crystal; space group; method; formation enthalpy [eV per atom]
CsCu₂Cd₂In₃Se₈; Pmm2; ML-r²SCAN+rVV10; -0.70
Sr2Pd3Ga2; C2/m; ML-r²SCAN; -0.68
TcLa₃O₈ (technetium lanthanum oxide); P2₁2₁2₁; ML-r²SCAN+rVV10; -3.01
(NO)(BiF₆); P2₁2₁2₁; ML-r²SCAN+rVV10; -1.71